## ordered Na<sub>2</sub>Sn<sub>0.5</sub>Ge<sub>0.5</sub>P<sub>2</sub> [Ibam]
ML-r²SCAN+rVV10 shifted to the HSE06 gap results
refractive index at long wavelengths: 2.7

## YTlAgPdF9 [Immm]
ML-r²SCAN shifted to the HSE06 gap results
refractive index at long wavelengths: 1.6

## CsPbAs [P63mc]
ML-r²SCAN shifted to the HSE06 gap + spin-orbit coupling results
refractive index at long wavelengths: 3.4

## CsMnBr<sub>3</sub> [P6<sub>3</sub>cm]
ML-r²SCAN+U+rVV10 shifted to the HSE06 gap results
refractive index at long wavelengths: 1.8